Approximate values: calculated results with some random noise added.

For the electron barrier of a Pd2Si(0001) contact to MgBr2(0001) (remark: this method failed a lab check: a barrier's change between two metals on one substrate), approximate r2SCAN+rVV10 with HSE06 band edges yields 1.5 eV.
As for P63/mmc Pt2Si3(10-10) on Fm-3m MgS(100) (remark: this method failed a lab check: a barrier's change between two metals on one substrate), the electron barrier with approximate r2SCAN+rVV10 with HSE06 band edges comes out at 1.36 eV.
For InAlP2(110) contacted by ZrIr3 (remark: this method failed its lab check), approximate r2SCAN with HSE06 band edges gives the electron barrier as 0.74 eV.
Applied to a-BeGeO3 in contact with GaN (remark: a learned potential made the glass; this method failed a lab check: barrier for electrons), approximate r2SCAN with hybrid band edges gives the electron barrier as 1.30 eV.
Note on amorphous Ga0.6Zr0.4O1.24N0.31 on Si (remark: a learned potential made the glass; this method failed its lab check): electron barrier with approximate r2SCAN with hybrid band edges is about 0.8 eV.
Within the approximate r2SCAN with HSE06 band edges approximation, the electron barrier for CdZnTe2(110) contacted by ErPt3 (remark: this method failed its lab check; 4f levels left out) takes the value 0.84 eV.
Based on approximate r2SCAN with HSE06 band edges, the electron barrier for O-terminated diamond(001) contacted by Y2Au (remark: this method failed its lab check) is estimated at 3.7 eV.
When AlN(000-1) contacted by PtTe (remark: this method failed its lab check) is treated with approximate r2SCAN with HSE06 band edges, the electron barrier is 3.45 eV.
If approximate r2SCAN+rVV10 with HSE06 band edges is used for a NbSb2(20-1) contact to BaMg2Sb2(10-11) (remark: this method failed a lab check: a barrier's change between two metals on one substrate), the resulting electron barrier is 1.31 eV.
